Machine-learning estimates, not calculations

LaPb3(100) (Pm-3m)/OsSi(100) (P2_13) interface; surrogate r2SCAN+rVV10 (remark: this method failed a lab check: work of separation); work of separation per unit area: 2.97 J/m²
FeAs2(101) (Pnnm)/BaZrN2(001) (P4/nmm) interface; surrogate r2SCAN+rVV10; work of separation per unit area: 1.01 J/m²
Im-3m Ta(111) on F-43m BeTe(111)A; surrogate r2SCAN+rVV10 (remark: this method failed a lab check: work of separation); work of separation per unit area: 3.14 J/m²
Fe4N(110) (Pm-3m)/AgI(110) (F-43m) interface; surrogate r2SCAN+rVV10 (remark: this method failed a lab check: work of separation); work of separation per unit area: 1.38 J/m²
Co2MnGa(110) (Fm-3m)/TiB(101) (Pnma) interface; surrogate r2SCAN+rVV10; work of separation per unit area: 4.28 J/m²
Nb3Pt(100) (Pm-3n)/SrMoO4(001) (I4_1/a) interface; surrogate r2SCAN+rVV10 (remark: this method failed a lab check: work of separation); work of separation per unit area: 2.22 J/m²
TiSb2(110) (I4/mcm)/NbP(001) (I4_1md) interface; surrogate r2SCAN+rVV10; work of separation per unit area: 2.97 J/m²
Ta2B(001) (I4/mcm)/NaTmS2(10-14) (R-3m) interface; surrogate r2SCAN+rVV10 (remark: this method failed a lab check: work of separation); work of separation per unit area: 2.04 J/m²
NbGa3(001) (I4/mmm)/Mo3B2(100) (P4/mbm) interface; surrogate r2SCAN+rVV10; work of separation per unit area: 4.21 J/m²
Nb2O5(100) (C2/c)/AlPO4(10-10) (P3_121) interface; surrogate r2SCAN+rVV10; work of separation per unit area: 1.22 J/m²
V2B3(111) (Cmcm)/ZrSi(001) (Cmcm) interface; surrogate r2SCAN+rVV10; work of separation per unit area: 2.93 J/m²
P63/mmc Nb4AlC3(0001) on Fm-3m BaTe(100); surrogate r2SCAN+rVV10 (remark: this method failed a lab check: work of separation); work of separation per unit area: 1.19 J/m²